Machine-learning estimates, not calculations

Within ML-estimated r2SCAN+rVV10, delafossite PtCoO$_2$(11$\bar{2}$0)/orthorhombic FeSe$_2$(001) (remark: this method failed a lab check: work of separation) is found to have an interfacial work of separation of 1.8 J/m^2.
hexagonal ScB$_2$(10$\bar{1}$1)/rhombohedral La$_2$GeI$_2$(0001) was studied in ML-estimated r2SCAN+rVV10 (remark: this method failed a lab check: work of separation), where its interfacial work of separation equals 0.5 J/m^2.
Within ML-estimated r2SCAN+rVV10, Fm-3m Co2MnGe(110) on R-3c AlF3(10-14) (remark: this method failed a lab check: work of separation) is found to have an interfacial work of separation of 0.5 J/m^2.
hexagonal WC(10$\bar{1}$1)/hexagonal Ti(0001) was studied in ML-estimated r2SCAN+rVV10, where its interfacial work of separation equals 5.5 J/m^2.
Within ML-estimated r2SCAN+rVV10, Fd-3m LaRh2(111) on Pm-3m ErMg(111) is found to have an interfacial work of separation of 3.1 J/m^2.
Fm-3m ZrB12(111) on P-3c1 Mg4Nb2O9(0001) was studied in ML-estimated r2SCAN+rVV10 (remark: this method failed a lab check: work of separation), where its interfacial work of separation equals 1.1 J/m^2.
Within ML-estimated r2SCAN+rVV10, P4/mmm TaRu(101) on C2/m Ga2O3(100) (remark: this method failed a lab check: work of separation) is found to have an interfacial work of separation of 2 J/m^2.
Within ML-estimated r2SCAN+rVV10, I4/mmm In(001) on Pbcn AlTaO4(010) (remark: this method failed a lab check: work of separation) is found to have an interfacial work of separation of 0.5 J/m^2.